{"compound": "lanthanum cobalt oxyphosphide", "space_group": "P4/nmm", "method": "ML-DD-r²SCANH with spin-orbit coupling", "estimated Eg [eV]": 0.54}
{"compound": "BaInIrMg2", "space_group": "P4/mmm", "method": "ML-r²SCAN", "bulk elastic modulus [GPa]": 57}
{"compound": "Pd3Te4", "space_group": "P-3m1", "method": "ML-r²SCAN", "bulk elastic modulus [GPa]": 64}
{"compound": "LaNi2O3(O2)", "space_group": "Pmmn", "method": "ML-HSE", "high-frequency dielectric constant ε∞": 5.68}
{"compound": "cubic KZnF3(100) deposited on hexagonal GaS(0001)", "method": "ML-r²SCAN+rVV10 with HSE06 band edges", "valence band offset Ev(KZnF3) − Ev(GaS) [eV]": -1.60}
{"compound": "Ga12Ge40Se48 glass", "method": "ML-r²SCAN+D3", "remark": "a learned potential made the glass", "ΔEf [eV per atom]": -0.20}
{"compound": "Cd6CuIr5", "space_group": "Cmmm", "method": "ML-r²SCAN", "Drude plasma frequency [eV]": 4.61}
{"compound": "a-Sc0.8Mg0.2O1.4 on a GaN substrate", "method": "ML-r²SCAN with hybrid band edges", "remark": "a learned potential made the glass; this method failed a lab check", "conduction-edge offset (Sc0.8Mg0.2O1.4 relative to GaN) [eV]": 1.70}